Machine-learning estimates for materials that may not exist (not simulated directly).

With ML-r²SCAN, we obtain for Ti3Mg2Cu4 in C2/m a modulus of hydrostatic compression of 100 GPa. Calculations on LaAu3Ga4 in Immm with ML-r²SCAN yield a modulus of hydrostatic compression of 94 GPa.